Output of a DFT surrogate for possibly hypothetical materials (not first-principles results).

Calculations on Ni5Hf4Sc (space group Pm-3n, #223) with ML-r2SCAN yield a modulus of elasticity in shear of 45 GPa. Calculations on RhRuBa2Ge2 (space group P-4m2, #115) with ML-r²SCAN+rVV10 yield a modulus of elasticity in shear of 21 GPa. With ML-r2SCAN, we obtain for Pd2Hf (space group I4/mmm, #139) a modulus of elasticity in shear of 43 GPa. Calculations on LiRh2Bi (space group Fm-3m) with ML-r²SCAN+rVV10 yield a modulus of elasticity in shear of 43 GPa. With ML-r2SCAN, we obtain for BaBeSnB24C2 (space group Fm-3m) a modulus of elasticity in shear of 180 GPa. With ML-r2SCAN, we obtain for Au3Pd4Ti (space group I4/mmm, #139) a modulus of elasticity in shear of 54 GPa. Calculations on Mn3Ti3Si3O14 (space group C2, #5) with ML-r²SCAN+rVV10 yield a modulus of elasticity in shear of 62 GPa. With ML-r2SCAN, we obtain for KSbO2 (space group C2/c, #15) a modulus of elasticity in shear of 18 GPa. Calculations on BaCa2Sb2 (space group P-3m1) with ML-r²SCAN+rVV10 yield a modulus of elasticity in shear of 18 GPa. With ML-r2SCAN, we obtain for Sc2Rb2Te3Se3 (space group P1) a modulus of elasticity in shear of 11 GPa. Calculations on SnNa8O6 (space group P6_3cm, #185) with ML-r2SCAN yield a modulus of elasticity in shear of 27 GPa. Calculations on Ga7Co2Fe5 (space group C2/m, #12) with ML-r2SCAN yield a modulus of elasticity in shear of 69 GPa.